# Output of a DFT surrogate

We ran ML-r2SCAN on TcW on an amorphous HfO2 substrate (remark: a learned potential made the glass) and found that its work of adhesion W_ad for rigid separation is 2.76 J m-2.
We ran ML-r2SCAN on W3Co on an amorphous ZrO2 substrate (remark: a learned potential made the glass) and found that its work of adhesion W_ad for rigid separation is 3.15 J m-2.
We ran ML-r2SCAN on Sr3Au on an amorphous SiO2 substrate (remark: a learned potential made the glass) and found that its work of adhesion W_ad for rigid separation is 2.56 J m-2.
When OsTa on an amorphous ZrO2 substrate, with 4.5 interfacial O atoms per nm² is calculated with ML-r2SCAN (remark: a learned potential made the glass), the work of adhesion W_ad for rigid separation is 3.66 J m-2.
We ran ML-r2SCAN on BiNb on an amorphous ZrO2 substrate, with 2 interfacial O atoms per nm² (remark: a learned potential made the glass) and found that its work of adhesion W_ad for rigid separation is 1.38 J m-2.
When crystalline Ta3HfN4 on an amorphous Al2O3 substrate, with 4.5 interfacial O atoms per nm² is calculated with ML-r2SCAN (remark: a learned potential made the glass), the work of adhesion W_ad for rigid separation is 4.19 J m-2.
When W3Cr on amorphous ZrO2 is calculated with ML-r2SCAN (remark: a learned potential made the glass), the work of adhesion W_ad for rigid separation is 3.16 J m-2.
When crystalline HfWC2 on an amorphous Al2O3 substrate is calculated with ML-r2SCAN (remark: a learned potential made the glass), the work of adhesion W_ad for rigid separation is 1.51 J m-2.
We ran ML-r2SCAN on crystalline Ti3TaC4 on amorphous Al2O3 (remark: a learned potential made the glass) and found that its work of adhesion W_ad for rigid separation is 1.11 J m-2.
When Ni3Al on an amorphous ZrO2 substrate is calculated with ML-r2SCAN (remark: a learned potential made the glass), the work of adhesion W_ad for rigid separation is 2.04 J m-2.
We ran ML-r2SCAN on BeMg on amorphous ZrO2 (remark: a learned potential made the glass) and found that its work of adhesion W_ad for rigid separation is 2.41 J m-2.
We ran ML-r2SCAN on Au3Ta on an amorphous SiO2 substrate (remark: a learned potential made the glass) and found that its work of adhesion W_ad for rigid separation is 0.12 J m-2.